Machine-learning estimates for materials that may not exist (not calculations).

Within ML-r2SCAN+rVV10, amorphous Te57Si43 oxynitride with 50% N (remark: a learned potential made the glass) is found to have a density of 4.41 g/cm³. Within ML-r2SCAN+rVV10, amorphous Al0.7Si0.3O1.241N0.272 (remark: a learned potential made the glass) is found to have a density of 2.97 g/cm³.